# Learned estimates of DFT results for possibly hypothetical materials

formula, functional, remark, Schottky barrier height for electrons [eV]
"Hf4CuSi4 on Si(001), with segregated W", ML-r²SCAN with HSE06 band edges, this method failed a lab check, 0.32
YC2 on GaN(10-10), ML-r²SCAN with HSE06 band edges, this method failed a lab check, 0.99
ScPt/4H-SiC(0001) metal-semiconductor junction, ML-r²SCAN with HSE06 band edges, this method failed a lab check, 1.40
YIn3 on InAs(001), ML-r²SCAN with HSE06 band edges, this method failed a lab check, -0.72
YSn3/diamond(001) metal-semiconductor junction, ML-r²SCAN with HSE06 band edges, this method failed a lab check, 4.45
Nb3In/InAlP2(001) metal-semiconductor junction, ML-r²SCAN with HSE06 band edges, this method failed a lab check, 1.00
ZrIr3/Si(111) metal-semiconductor junction, ML-r²SCAN with HSE06 band edges, this method failed a lab check, 0.54
TaV2/In2AsP(110) metal-semiconductor junction, ML-r²SCAN with HSE06 band edges, this method failed a lab check, -0.01
Hf3Rh5/c-BN(001) metal-semiconductor junction, ML-r²SCAN with HSE06 band edges, this method failed a lab check, 3.38
TaNi2Ga/SiGe(001) metal-semiconductor junction, ML-r²SCAN with HSE06 band edges, this method failed a lab check, 0.63
"Sc5Si3/Si(001) metal-semiconductor junction, with Al segregation", ML-r²SCAN with HSE06 band edges, this method failed a lab check, 0.20
YSe/4H-SiC(000-1) metal-semiconductor junction, ML-r²SCAN with HSE06 band edges, this method failed a lab check, 2.85